a-Ni-Ta (46 at.% Ta, balance Ni) by ML-DFT (r2SCAN) (remark: a learned potential made the glass) => density 13.7 g/cm³
a-Co-Fe-P (42 at.% Fe and 8 at.% P, balance Co) by ML-DFT (r2SCAN) (remark: a learned potential made the glass) => density 8.0 g/cm³
melt-quenched amorphous silicon phosphorus titanium zirconium oxide (P/(Si+P+Ti+Zr) = 0.16, Ti/(Si+P+Ti+Zr) = 0.1, Zr/(Si+P+Ti+Zr) = 0.05) by ML-r2SCAN+rVV10 (remark: a learned potential made the glass) => density 2.5 g/cm³
a-Co-Fe-Nb (27 at.% Fe and 11 at.% Nb, balance Co) by ML-DFT (r2SCAN) (remark: a learned potential made the glass) => density 8.6 g/cm³